{"compound": "Fm-3m KF(100) on Pnnm FeSe2(001), fit 2", "method": "ML-r²SCAN+rVV10 with HSE06 band edges", "valence offset (film less substrate) [eV]": -3.16}
{"compound": "film of RbTbSe2(0001) on SnSe(100) [Pnma]", "method": "ML-r²SCAN+rVV10 with HSE06 band edges", "remark": "4f levels left out", "valence offset (film less substrate) [eV]": 0.99}
{"compound": "film of PbTe(110) on LaCuOS(102)", "method": "ML-r²SCAN+rVV10 with HSE06 band edges", "valence offset (film less substrate) [eV]": 0.12}
{"compound": "film of trigonal La2O3(0001) on WSe2(0001)", "method": "ML-r²SCAN+rVV10 with HSE06 band edges", "valence offset (film less substrate) [eV]": -1.35}
{"compound": "Fddd BaAu2P4(001) on Pnnm FeSe2(101)", "method": "ML-r²SCAN+rVV10 with HSE06 band edges", "valence offset (film less substrate) [eV]": 0.27}
{"compound": "Fm-3m CaF2(110) on F-43m ErAuSn(100)", "method": "ML-r²SCAN+rVV10 with HSE06 band edges", "remark": "4f levels left out", "valence offset (film less substrate) [eV]": -6.91}
{"compound": "Fm-3m NaH(100) on P63/mmc WS2(0001)", "method": "ML-r²SCAN+rVV10 with HSE06 band edges", "valence offset (film less substrate) [eV]": 0.18}
{"compound": "film of SrSiO3(10-1) on CaAgAs(10-10)", "method": "ML-r²SCAN+rVV10 with HSE06 band edges", "valence offset (film less substrate) [eV]": -4.99}
{"compound": "film of rhombohedral BaTiO3(11-20) on trigonal SiO2(01-11)", "method": "ML-r²SCAN+rVV10 with HSE06 band edges", "valence offset (film less substrate) [eV]": 1.31}
{"compound": "film of InSbS3(001) on SnO2(100)", "method": "ML-r²SCAN+rVV10 with HSE06 band edges", "valence offset (film less substrate) [eV]": 2.12}
{"compound": "film of KMgH3(110) on BaS3(001)", "method": "ML-r²SCAN+rVV10 with HSE06 band edges", "valence offset (film less substrate) [eV]": -0.45}
{"compound": "film of Bi2Te3(0001) on Bi2O2Te(101)", "method": "ML-r²SCAN+rVV10 with HSE06 band edges", "valence offset (film less substrate) [eV]": -0.88}
{"compound": "film of AlP(110) on Ba3Nb2O8(0001)", "method": "ML-r²SCAN+rVV10 with HSE06 band edges", "valence offset (film less substrate) [eV]": -0.28}
{"compound": "film of AgGaS2(101) on GaAs(110), lattice match 2", "method": "ML-r²SCAN+rVV10 with HSE06 band edges", "valence offset (film less substrate) [eV]": -0.95}
{"compound": "film of Ba2ZnO3(001) on NaYS2(10-14)", "method": "ML-r²SCAN+rVV10 with HSE06 band edges", "valence offset (film less substrate) [eV]": -1.07}
{"compound": "film of MoSe2(0001) on AlAs(110), lattice match 2", "method": "ML-r²SCAN+rVV10 with HSE06 band edges", "valence offset (film less substrate) [eV]": 0.39}
{"compound": "film of Bi2Te3(0001) on LuPO4(100)", "method": "ML-r²SCAN+rVV10 with HSE06 band edges", "valence offset (film less substrate) [eV]": 3.48}
{"compound": "film of KAs(001) on KNdTe2(10-14)", "method": "ML-r²SCAN+rVV10 with HSE06 band edges", "remark": "4f levels left out", "valence offset (film less substrate) [eV]": 1.08}
{"compound": "film of InP(100) on cubic ZnS(110)", "method": "ML-r²SCAN+rVV10 with HSE06 band edges", "valence offset (film less substrate) [eV]": 0.93}
{"compound": "film of La2SiO5(100) on LaScO3(001)", "method": "ML-r²SCAN+rVV10 with HSE06 band edges", "valence offset (film less substrate) [eV]": -0.46}
{"compound": "film of ZnF2(110) on BeF2(10-10)", "method": "ML-r²SCAN+rVV10 with HSE06 band edges", "valence offset (film less substrate) [eV]": 1.67}
{"compound": "P-3m1 CaMg2N2(0001) on Pnma SnSe(100), fit 2", "method": "ML-r²SCAN+rVV10 with HSE06 band edges", "valence offset (film less substrate) [eV]": -0.09}
{"compound": "film of MgPSe3(0001) on AlP(110)", "method": "ML-r²SCAN+rVV10 with HSE06 band edges", "valence offset (film less substrate) [eV]": -0.49}
{"compound": "P-1 HfZrO4(001) [baddeleyite (001)] on P63mc GaN(11-20)", "method": "ML-r²SCAN+rVV10 with HSE06 band edges", "valence offset (film less substrate) [eV]": -1.39}